Estimates, from a fitted model

Each compound, then its ML-estimated Debye temperature [kelvin]
Mn0.43B2Ir5Au1.72: 260
ZrNbTaN3: 590
Lu0.88Sc0.12MnSi (Pnma, orthorhombic): 350
SrScTiO4: 590
Au0.9Ru0.1: 160
Ta0.02Ti0.98Si2: 690
Os3Rh: 460
Ti3As: 330
Ba0.92Ni4Sb8.56Sn3.44: 260
GeAsRh (Pnma): 360
Ba2Mg0.96Zn0.04WO6: 420
CdSiSb2: 220
CoRu2Pd3: 370
Sr6MgCu3Mo4O22: 390
Ba0.5Sr0.5V2CuAg2O8: 310
SmMn: 210
MoPtGe: 290
VMnSe2 (P-6m2, hexagonal): 260
LaC4Sb12 (Im-3, cubic): 220
LaAlTl: 230
Rb2CoNiO4: 280
Sr2Mn3P2Se2: 260
Ca0.25Sr0.75AgAs: 230
DyP12Zn4: 400